Machine-learning estimates, not calculations

## o-hafnium oxide in Pca2<sub>1</sub>, fluorine–sodium complex (FO–NaHf)
estimated HSE results
remark: shallow levels aren't counted
transition level above valence band (-2/-4): 5.94 eV